Y2Mo3O12 (space group Pba2), (001) surface
functional: ML-r2SCAN
γ_surf: 0.55 J m-2

Y4Sr2C9 (space group C2/m)
functional: ML-r2SCAN
rigidity modulus: 39.9 GPa

Al4SnSe7 (space group Pc), point defect N(Se), at the defect's most favorable μ limit
functional: ML-r2SCAN+rVV10 with HSE06 band edges
remark: further charges may be stable
defect formation energy at mid-gap: 1.17 eV

Ra2CaAg3Sb3 (space group R-3m)
functional: ML-r2SCAN and r2SCAN+rVV10
high-frequency dielectric constant: 13.3

Hf3Fe2Co2Sb2P2 (space group Amm2)
functional: ML-PBEsol
rigidity modulus: 90 GPa

YPd3 in contact with AlN(000-1)
functional: ML-r2SCAN with HSE06 band edges
remark: this method failed a lab check
barrier height ΦBn: 2.64 eV

WC-type ZrTe(10-10) with a cubic BaF2(110) overlayer
functional: ML-r2SCAN+rVV10
remark: this method failed a lab check
W_sep: 0.28 J m-2

melt-quenched amorphous In2O3-GeO2 (molar ratio 46:54)
functional: ML-r2SCAN+rVV10
remark: a learned potential made the glass
dens.: 6.01 g/cc